Sr3Be2As4 (C2/m) by ML-r²SCAN+rVV10 => E_f -1.0 eV atom⁻¹